Estimated by a model fitted to DFT

fluorite-type NiSi$_{2}$(111) covered by Ag(001)
functional: ML-r2SCAN+rVV10
remark: this method has passed no lab check, and failed one on pairs that react
separation work: 2.08 J/m^2

P21/c Sr2B2O5(001) on P4/nmm NdOBr(001)
functional: ML-r2SCAN+rVV10
ideal work of separation (W$_{sep}$): 0.34 J/m^2